| Crystal | Space group | Theory | ρ(300 K) [micro-ohm cm] |
|---|---|---|---|
| Hf2Se | P-3m1 | ML-PBEsol + spin-orbit coupling | 31.4 |